Co(0001) on Mo2C(101) by ML-r2SCAN+rVV10 (remark: this method failed a lab check) → interface separation energy 4.00 J/m^2